Values estimated by a neural network (not first-principles results)

ML-r2SCAN+rVV10 run on C4H5GdN2O7S (space group #14) finished: energy difference between the first and second conduction bands = 0.0 eV
ML-r2SCAN meta-GGA run on Ag2GeS3 (space group #36) finished: energy difference between the first and second conduction bands = 1.2 eV
ML-r2SCAN+rVV10 run on Sr2Pb(OH)6 (space group #148) finished: energy difference between the first and second conduction bands = 1.2 eV
ML-r2SCAN meta-GGA run on CsTl(SeO4)2 (space group #147) finished: energy difference between the first and second conduction bands = 2.8 eV
ML-r2SCAN meta-GGA run on Gd2MgSiMo4Pb2O22 (space group R-3) finished: energy difference between the first and second conduction bands = 0.1 eV
ML-r2SCAN+rVV10 run on ScGaTe3 (space group Ama2) finished: energy difference between the first and second conduction bands = 0.1 eV
ML-r2SCAN+rVV10 run on Li2PbI4 (space group #12) finished: energy difference between the first and second conduction bands = 0.8 eV
ML-r2SCAN meta-GGA run on Na2ReH9 (space group Cm) finished: energy difference between the first and second conduction bands = 0.5 eV
ML-r2SCAN+rVV10 run on RbS3 (space group #14) finished: energy difference between the first and second conduction bands = 0.0 eV
ML-r2SCAN meta-GGA run on RbTeO3F (space group P-3m1) finished: energy difference between the first and second conduction bands = 2.3 eV
ML-r2SCAN+rVV10 run on CH5TeSBr3 (space group #1) finished: energy difference between the first and second conduction bands = 0.3 eV
ML-r2SCAN+rVV10 run on C9H15FN2O3 (space group P21) finished: energy difference between the first and second conduction bands = 0.0 eV
ML-r2SCAN+rVV10 run on Cs5SnSICl4 (space group P21/c) finished: energy difference between the first and second conduction bands = 0.0 eV
ML-r2SCAN+rVV10 run on CsIn(NH2)4 (space group #85) finished: energy difference between the first and second conduction bands = 1.5 eV
ML-r2SCAN+rVV10 run on RbLiBaCl4 (space group #11) finished: energy difference between the first and second conduction bands = 0.5 eV
ML-r2SCAN meta-GGA run on Ba4Ta2WO12 (space group #160) finished: energy difference between the first and second conduction bands = 0.1 eV